Surrogate-model predictions

Compound; Theory; Remark; Work of separation [J m⁻²]
hexagonal LiPd(0001) on an orthorhombic gadolinium scandate (110) substrate; ML-r2SCAN+rVV10; this method failed a lab check: work of separation; 1.54